# Predictions of a model fitted to DFT for known or invented materials

Crystal	Space group	Theory	Remark	Result
Sb(01-12)/1L-PtS<sub>2</sub> contact	-	ML-r2SCAN+rVV10 with HSE06 band edges	this method failed a lab check	Schottky barrier height for electrons 0.62 eV
monoclinic Zn<sub>2</sub>As<sub>2</sub>O<sub>7</sub> (zinc pyroarsenate)	Cm	ML-r2SCAN+rVV10	-	K<sub>0</sub> 103 GPa
monoclinic S3 Se1 W2	Pm	ML-r2SCAN+rVV10	-	K<sub>0</sub> 57 GPa
S<sub>0.79</sub>Ga<sub>0.11</sub>Ge<sub>0.1</sub> glass	-	ML-HSE06	a learned potential made the glass	estimated gap without tail states 2.63 eV